{"formula": "Ba3SrCa8Al12Ga8", "sg": "P2/m", "xc": "ML-r2SCAN", "crystallographic density Dx [g/cm³]": 3.6}
{"formula": "Re2Si2C", "sg": "Pmn2_1", "xc": "ML-r2SCAN", "crystallographic density Dx [g/cm³]": 12}
{"formula": "Ti3Ge2Si3", "sg": "Cmcm", "xc": "ML-r2SCAN", "crystallographic density Dx [g/cm³]": 5.2}
{"formula": "C13H11N3O7", "sg": "P21", "xc": "ML-r2SCAN+rVV10", "crystallographic density Dx [g/cm³]": 1.7}
{"formula": "ZrPtGa2", "sg": "Cmcm", "xc": "ML-r2SCAN", "crystallographic density Dx [g/cm³]": 11}
{"formula": "GaSi3", "sg": "Pm", "xc": "ML-r2SCAN", "crystallographic density Dx [g/cm³]": 3.1}
{"formula": "KRh14Te2", "sg": "P4/mmm", "xc": "ML-r2SCAN+rVV10", "crystallographic density Dx [g/cm³]": 10}
{"formula": "FrAl3Bi3PH4", "sg": "P2/m", "xc": "ML-r2SCAN+rVV10", "crystallographic density Dx [g/cm³]": 5.4}